sinoite (Si$_{2}$ON$_{2}$)
functional: ML-DD-r²SCANH with spin-orbit coupling
predicted band gap: 8.29 eV